1. Au7PbSn6Ni9Ho in P4/mbm: ML-DFT-r2SCAN rigidity modulus 32.0 GPa
2. Al$_2$N$_3$ in P4/mbm: ML-DFT-PBEsol rigidity modulus 71 GPa
3. TiNbSi4 in Immm: ML-DFT-r2SCAN rigidity modulus 131 GPa
4. InLa$_3$NiS$_7$ in P6$_3$: ML-DFT-r2SCAN rigidity modulus 26.8 GPa
5. Ba$_2$O$_8$PdSeZr in Ibam: ML-DFT-r2SCAN rigidity modulus 54 GPa
6. NbCd8Zn7Si16P32 in I-4: ML-DFT-r2SCAN rigidity modulus 46.1 GPa
7. Ba$_2$Ca$_{18}$O$_{39}$Pt$_4$Sr$_{11}$ in Pm: ML-DFT-r2SCAN rigidity modulus 61 GPa
8. Al$_3$Ga$_{15}$La$_{15}$Sb$_2$ in P1: ML-DFT-r2SCAN rigidity modulus 37.3 GPa